These calculated values have been blurred a little, so none is exact

crystal; symmetry; case; functional; remark; result
cubic BAs; F-43m; first-neighbour pair formed by a single Si atom replacing B and an empty B lattice site; approximate HSE06; -; association energy for Si_B(+1) + v_B(-1) → Si_B–v_B(0) 0.91 eV
A-type La2O3; -; complex of Ge at a La site and Ge replacing a La atom; approximate HSE06; the host may rearrange around Ge_La–Ge_La(+3); binding energy (Fermi level at the host's own trapped hole's level) 0.54 eV